Machine-learning estimates for real and hypothetical materials (not simulated directly).

With ML-r2SCAN+rVV10, we obtain for the (001) facet of P$_{2}$FeS$_{4}$ [C2/m] a surface energy of 0.17 J/m^2.

With ML-DFT-r2SCAN, we obtain for the VRh$_{3}$/β-Ga$_{2}$O$_{3}$(010) interface a specific interfacial energy of 1.73 J/m^2.

Calculations on cubic double perovskite barium gadolinium niobate with ML-DFT-r2SCAN yield an estimated bandgap energy of 3.37 eV.

Calculations on RbSiO(PO$_{4}$) [Pna2$_{1}$] with ML-GW (G0W0 from r2SCAN) yield an estimated bandgap energy of 8.79 eV.

Calculations on Sr$_{3}$Te$_{2}$S [P-3m1] with ML-r2SCAN and r2SCAN+rVV10 yield an electronic part of the relative permittivity (ε$_{el}$) of 5.07.

With ML-DFT-r2SCAN, we obtain for Zr10TaRu8Rh [Pm] a bulk modulus of 186 GPa.

Calculations on non-crystalline Ge-Se-As (31 at.% Se and 26 at.% As, balance Ge) with ML-r2SCAN+rVV10 (remark: a learned potential made the glass) yield a density (d) of 4.85 g/cm³.

With ML-r2SCAN+rVV10 with HSE06 band edges, we obtain for Au(110)/1L BiOI (remark: this method failed a lab check) a Φ$_{Bn}$ of -0.40 eV.

With ML-DFT-r2SCAN, we obtain for the (10-13) facet of titanium diboride (TiB$_{2}$) [P6/mmm] a r2SCAN E$_{ad}$(NH$_{3}$) of -1.46 eV.

With ML-r2SCAN+U, we obtain for MnSO$_{3}$·3H$_{2}$O [P2$_{1}$2$_{1}$2$_{1}$] a modulus of elasticity in shear of 20.0 GPa.

With ML-r2SCAN with HSE06 band edges, we obtain for TaB2 on 6H-SiC(000-1) (remark: this method failed a lab check) a Φ$_{Bn}$ of 0.18 eV.

Calculations on BiInS [C2/m] with ML-DFT-r2SCAN yield an effective mass (holes) of 0.38 mₑ.

With ML-DFT-r2SCAN, we obtain for CaHf(AsO$_{4}$)$_{2}$ [I-4m2] a modulus of elasticity in shear of 70 GPa.

With an ML model of the study of a defect (r2SCAN, against HSE06's band edges), we obtain for a chromium-for-indium substitution in ordered In$_{0.25}$Al$_{0.75}$P [P-43m] (remark: further charges may be stable) a ΔH$_{f}$ of the defect at E$_{F}$ = E$_{VBM}$ + E$_{g}$/2 in its most favorable growth limit of 1.61 eV.

With ML-HSE06+SOC, we obtain for an InAs$_{1-x}$Sb$_{x}$ (x = 0.0625)/In$_{0.3125}$Al$_{0.375}$Ga$_{0.3125}$As$_{0.3125}$Sb$_{0.6875}$ heterostructure, pseudomorphic on Al$_{0.125}$Ga$_{0.875}$Sb(001) (remark: this method failed a lab check) a valence band offset (InAs$_{0.9375}$Sb$_{0.0625}$ relative to In$_{0.3125}$Al$_{0.375}$Ga$_{0.3125}$As$_{0.3125}$Sb$_{0.6875}$) of -0.24 eV.

Calculations on TiGa2Ag2BO7 [P21/c] with ML-DFT-r2SCAN yield a total (electronic + ionic) dielectric constant of 13.5.

Calculations on a nitrogen-for-oxygen substitution in silver metagermanate (Ag$_{2}$GeO$_{3}$) [P2$_{1}$2$_{1}$2$_{1}$] with ML-r2SCAN with HSE06 band edges (remark: further charges may be stable) yield an E(0/+1) - E$_{VBM}$ of 0.24 eV.

With ML-r2SCAN+rVV10 with HSE06 band edges, we obtain for Au(001) on a Ca-terminated CaTiO$_{3}$(010) substrate a Φ$_{Bn}$ of 1.90 eV.

With ML-r2SCAN+rVV10, we obtain for PbAc$_{2}$I$_{2}$ [R-3m] an effective mass (holes) of 1.31 mₑ.

With ML-r2SCAN with HSE06's shift, we obtain for non-crystalline SiBLaHfON (22 at.% Si, 12.8 at.% B, 3.2 at.% La, 2 at.% Hf, 36 at.% O and 24 at.% N) (remark: a learned potential made the glass; this method failed a lab check) an estimated Tauc gap energy E$_{T}$ of 4.81 eV.

Calculations on Y$_{5}$Ni$_{2}$Au$_{3}$Cu$_{5}$ [Imm2] with ML-DFT-r2SCAN yield a bulk modulus of 97 GPa.

With ML-HSE06+SOC, we obtain for a Zn$_{x}$Cd$_{1-x}$Te (x = 0.3125)/CdS$_{0.1875}$Se$_{0.125}$Te$_{0.6875}$ heterostructure, pseudomorphic on CdTe(001) (remark: this method failed a lab check) a conduction band offset (CdS$_{0.1875}$Se$_{0.125}$Te$_{0.6875}$ relative to Zn$_{0.3125}$Cd$_{0.6875}$Te) of -0.39 eV.

With ML-r2SCAN, averaged at 300 K, over all directions, we obtain for AgZn2AlS4 [I-4] an average effective mass of holes of 1.37 mₑ.

Calculations on MgCrRhS$_{4}$ [Imma] with ML-DFT-r2SCAN yield an optical dielectric constant calculated with r2SCAN of 8.5.